Surrogate-model predictions

film of RhTe(10-11) on NdAlO3(10-14) by ML-estimated r²SCAN+rVV10 (remark: this method failed a lab check: work of separation) -> work of separation 0.9 J m-2
film of Ti(10-11) on Ba2Nb5O9(001) by ML-estimated r²SCAN+rVV10 -> work of separation 3 J m-2
film of TiN(100) on LaRu2(111) by ML-estimated r²SCAN+rVV10 -> work of separation 1.6 J m-2
film of TbMg(100) on Zr(0001) by ML-estimated r²SCAN+rVV10 -> work of separation 2.7 J m-2
P6422 TaSi2(0001) on R-3m GeSb2Te4(0001) by ML-estimated r²SCAN+rVV10 (remark: this method failed a lab check: work of separation) -> work of separation 1 J m-2
Fm-3m Pt(110) on I4/mmm NbPd3(112) by ML-estimated r²SCAN+rVV10 -> work of separation 4.4 J m-2
film of Ta2C(01-11) on t-HfO2(101) by ML-estimated r²SCAN+rVV10 (remark: this method failed a lab check: work of separation) -> work of separation 1.8 J m-2
film of NbP(001) on Sr3SiO(010) by ML-estimated r²SCAN+rVV10 (remark: this method failed a lab check: work of separation) -> work of separation 1.5 J m-2
Fd-3m ZnGa2O4(110) on Fddd Sc2Te3(001) by ML-estimated r²SCAN+rVV10 -> work of separation 1.2 J m-2
Fm-3m Cu(100) on Fm-3m SrCl2(111) by ML-estimated r²SCAN+rVV10 (remark: this method failed a lab check: work of separation) -> work of separation 0.5 J m-2
film of TiC(100) on LaPd3(111) by ML-estimated r²SCAN+rVV10 -> work of separation 1.9 J m-2
film of HfTe2(0001) on Ta2AlC(0001) by ML-estimated r²SCAN+rVV10 -> work of separation 1.4 J m-2
Pm-3m YbIn(111) on C2/c LaNbO4(010) by ML-estimated r²SCAN+rVV10 (remark: this method failed a lab check: work of separation) -> work of separation 1 J m-2
I4/mcm Ta5Si3(211) on R3m InSe(0001) by ML-estimated r²SCAN+rVV10 (remark: this method failed a lab check: work of separation) -> work of separation 1.1 J m-2
film of Pd3Te2(021) on CaF2(111) by ML-estimated r²SCAN+rVV10 (remark: this method failed a lab check: work of separation) -> work of separation 0.4 J m-2
F-43m SiC(110) on F-43m BN(100) by ML-estimated r²SCAN+rVV10 -> work of separation 2.5 J m-2